According to ML-r²SCAN, Cs2P15H3 (P-1) has a static εr of 6.52.
According to ML-r²SCAN+rVV10, Na₂BaSe₂ (Cm, monoclinic) has a bulk modulus B0 of 31.1 GPa.
At the ML-r²SCAN level, RbYSiO₄ (P2₁/m, monoclinic) (at 300 K) shows a lattice thermal conductivity without isotope scattering of 2.72 W/(m·K).
At the ML-PBEsol level, the (2 1 0) facet of V₄Si (I4/m, tetragonal) shows a vacuum work function of 4.34 eV.
According to ML-r²SCAN+rVV10 with HSE06 band edges, P4/mmm TiAl(101)/I4/mmm Ca₄As₂O(001) (remark: this method failed a lab check) has an n-SBH of 0.26 eV.
According to ML-r²SCAN+rVV10 with HSE06 band edges, R-3 MgTiO3(10-14) on F-43m AlSb(110) has a valence-band offset (film minus the substrate) of -4.12 eV.
At the ML-HSE06 level, arsenic-site germanium (Ge(As)) in Al₈SbAs₇ (F4̄3m, cubic) (remark: further charges may be stable) shows an acceptor ionization energy (1−/0) of 0.32 eV.
At the ML-r²SCAN level, La₄MnOS₆ (Pbcm, orthorhombic) shows a predicted band gap Eg of 1.61 eV.
At the ML-r²SCAN level, AuV/Al₂O₃ (remark: a learned potential made the glass) shows an unrelaxed interfacial separation energy per unit area of 1.10 J m⁻².
At the ML-r²SCAN+rVV10 with HSE06 band edges level, the Cu₃Au(111)/sinoite-structured Si₂N₂O(110) interface shows an n-SBH of 4.34 eV.
At the ML-r²SCAN+rVV10 level, a-(ZrO₂)₀.₉₈(SrO)₀.₀₂ (remark: a learned potential made the glass) shows a density of 5.49 g cm⁻³.
At the ML-r²SCAN level, SrLaSn2 (Pmc21) shows an ωp of 2.20 eV.
According to ML-r²SCAN+rVV10, P63/mcm Mn5Ge3(10-10) on Pm-3m HfRu(100) (remark: this method failed a lab check) has a work of separation per unit area of 3.71 J m⁻².
At the ML-HSE06 + spin-orbit coupling level, SiGe (53.125% Ge)/SiGe (21.875% Ge) on ZnSe(001) (remark: this method failed a lab check) shows a conduction-band offset (second layer minus the first layer) of -0.26 eV.
At the ML-r²SCAN level, BaTa/Al₂O₃ (remark: a learned potential made the glass) shows an unrelaxed interfacial separation energy per unit area of 2.16 J m⁻².
At the ML model of the study of adsorption in HSE06+D4 (starting from r²SCAN's structures) level, the (1 1 4) facet of MgPd₆P (P4/mmm, tetragonal) shows a ΔE_ads(OH) at the HSE06-D4 level of -0.20 eV.